compound; space group; case; theory; remark; donor level (0/+) above Ev [eV]
ordered Mg₀.₂₅Cd₀.₇₅Se; P4̄3m, No. 215; Al dopant on a Mg site; ML-HSE06; further charges may be stable; 2.04
GaP; P6₃mc, No. 186; S dopant on a P site; ML-HSE06; further charges may be stable; 2.17
MgSc2O4; Fd-3m; interstitial O; ML-HSE06; further charges may be stable; 0.90
BeZn₇O₈; Cm, No. 8; Al dopant on a Be site; ML-r²SCAN with HSE06 band edges; further charges may be stable; 2.94
AlN; P6₃mc, No. 186; Pt dopant on an Al site; ML-r2SCAN; further charges may be stable; 1.92
MgBi₂B₄O₁₀; P2₁/c, No. 14; N dopant on an O site; ML-HSE06; further charges may be stable; 0.37
Ga2SiO5; P-1; O vacancy; ML-r²SCAN with HSE06 band edges; further charges may be stable; 3.33
Rb₁₃Ag₂P₅; P6₃/mmc, No. 194; P on the Ag site; ML-HSE06; further charges may be stable; 0.38
moskvinite KNa₂YSi₆O₁₅; -; Dy dopant on a Na site; ML-DD-RSH-CAM; "further charges may be stable; 4f levels left out"; 8.07
CaCePa₂O₈; P1̄, No. 2; F dopant on an O site; ML-HSE06; further charges may be stable; 2.75
Na₃(CO₃)F; R3̄c, No. 167; F vacancy; ML-r²SCAN with HSE06 band edges; further charges may be stable; 4.30
Li₂YScC₂; F4̄3m, No. 216; Ir dopant on a C site; ML-HSE06; further charges may be stable; 1.02
ZrSe2; C2/m; Br on Se's site; ML-HSE06; further charges may be stable; 0.93
Cu2MgO4; I41/a; Sc on Mg's site; ML-r²SCAN with HSE06 band edges; further charges may be stable; 2.02
LaTa₃O₉; C2/m, No. 12; W dopant on a Ta site; ML-DD-RSH-CAM; further charges may be stable; 3.79
ordered Mg₀.₅Zn₀.₅S; I4̄2d, No. 122; Zn on the S site; ML-HSE06; further charges may be stable; 2.45